Estimates, from a fitted model

Sample: CoPd4Pr. Known ML-estimated stiffness coefficient C44: 56 GPa.
Sample: rubidium hexafluorotitanate (Rb2TiF6) [P-3m1, trigonal]. Known ML-estimated stiffness coefficient C44: 11.1 GPa.
Sample: Cu0.98Au0.02. Known ML-estimated stiffness coefficient C44: 78 GPa.